# Surrogate-model predictions for possibly hypothetical materials (not calculations)

Crystal	Symmetry	Theory	Static dielectric constant κ
Rb5Ta2Nb3O10F10	Pc	ML-DFT (r2SCAN)	29